* SrPbIn₂Si₈N₁₄ in P4̄, No. 81: ML-r²SCAN formation energy from the elements -1.0 eV/atom
* film of cubic RbBr(100) on cubic Cu₃NbS₄(100): ML-r2SCAN+rVV10 (remark: this method failed a lab check) interface separation energy 0.6 J/m²
* Y₂Sb₃Al₄ in P2₁/c, No. 14: ML-r²SCAN formation energy from the elements -0.5 eV/atom
* Zr₃Ti₄In₃Co₆Au₄ in Cm, No. 8: ML-r²SCAN intraband plasma frequency 1.7 eV
* Tl₂PbHfS₄ in Pmc2₁, No. 26: ML-r2SCAN and r2SCAN+rVV10 electronic dielectric constant 9
* Na₆CdGeSb₄(0 1 0) in P2₁/m, No. 11: ML-r²SCAN ionization potential 3.3 eV
* In₃P₆N₁₃(0001) in R3m, No. 160: ML-r²SCAN ionization potential 6.0 eV
* Hf₂Ta₅GaMoC₈ in P3m1, No. 156: ML-r²SCAN intraband plasma frequency 3.2 eV
* Ba₃GeO₄ in R3m, No. 160: ML-HSE06 electronic dielectric constant 4.0
* Mg₂Ir₅BiB₂ in P1̄, No. 2: ML-r²SCAN formation energy from the elements -0.3 eV/atom
* ML WSSe (Se side down) contacted by NiAl(110): ML-r2SCAN+rVV10 with HSE06 band edges (remark: this method failed a lab check) electron Schottky barrier 1.1 eV
* Mg19CuO20 in P4/mmm: ML-r2SCAN+U bulk modulus 168 GPa
* Cd4Al6PoO12 in I-43m, (111) surface, from the bulk band edges: ML-HSE06 ionization potential 7.1 eV
* monoclinic HfZrO₄(001) [ferroelectric hafnia (100)] on orthorhombic GeS(100): ML-r2SCAN+rVV10 with HSE06 band edges valence band step from GeS to HfZrO₄ -3.4 eV
* ML PtS₂ contacted by ZrSiTe: ML-r2SCAN+rVV10 rigid work of separation 0.3 J/m²
* BaMgO₂ in Pnma, No. 62, absolute temperature 300 K: ML-r²SCAN isotopically pure lattice thermal conductivity 5 W/m-K
* SrBa₂LaPt in P4/mmm, No. 123, pair of Ba_Sr and Sr_Ba antisite defects, charge: 0: ML-r²SCAN E_f (close antisite pair) 0.1 eV
* TaCr₂/Si(110) interface: ML-r2SCAN with HSE06 band edges (remark: this method failed a lab check) electron Schottky barrier 0.5 eV
* ML MoSi₂N₄ contacted by Al(100): ML-r2SCAN+rVV10 with HSE06 band edges (remark: this method failed a lab check) electron Schottky barrier 0.6 eV
* Ti₃Mo₂Sb₃(0001) in P6₃/mcm, No. 193: ML-r²SCAN WF 3.8 eV
* AgZn₂AlS₄ in I4̄2m, No. 121: ML-r2SCAN+rVV10 predicted Eg 2.4 eV
* Y3TiNi2Pt6 in P4/nmm: ML-r²SCAN ρ(300 K) 21 μΩ cm
* Na2GaTaF8 in Cmmm: ML-r2SCAN+U CBM effective mass 20 m0
* C₂₆H₃₈N₆S₂(0 0 1) in P1̄, No. 2: ML-r2SCAN+rVV10 ionization potential 4.8 eV
* LiAl in Pnma, (100) surface: ML-r²SCAN WF 3.1 eV
* a-Dy₀.₆Hf₀.₄O₁.₄₆N₀.₁₆/GaN insulator-semiconductor interface: ML-r2SCAN with hybrid band edges (remark: a learned potential made the glass; this method failed a lab check; 4f levels left out) CBO (Dy₀.₆Hf₀.₄O₁.₄₆N₀.₁₆ relative to GaN) 1.5 eV
* amorphous Zn0.5Zr0.5O1.29N0.14 on GaN: ML-r2SCAN with hybrid band edges (remark: a learned potential made the glass; this method failed a lab check) CBO (Zn₀.₅Zr₀.₅O₁.₂₉N₀.₁₄ relative to GaN) 0.9 eV
* SiSn (12.5% Sn)/ZnMgS (6.25% Zn) heterojunction, coherently strained to (001)-oriented InP: ML-HSE06+SOC (remark: this method failed a lab check) valence band step from Zn₀.₀₆₂₅Mg₀.₉₃₇₅S to Si₀.₈₇₅Sn₀.₁₂₅ 2.2 eV
* SrSO₄·H₂O(0 1 0) in C2/c, No. 15, from the bulk band edges: ML-HSE06 ionization potential 8.4 eV
* Pm-3m RuAl(110) on P63/mmc BaAgP(10-10): ML-r2SCAN+rVV10 with HSE06 band edges (remark: this method failed a lab check) electron Schottky barrier 0.6 eV
* amorphous 87Ta₂O₅-13B₂O₃ (mol%): ML-r2SCAN with HSE06's shift (remark: a learned potential made the glass; this method failed a lab check) predicted optical band gap (Tauc) 4.7 eV
* Si₂SbIrO₂N₄ in Pmn2₁, No. 31: ML-HSE06 predicted Eg 2.2 eV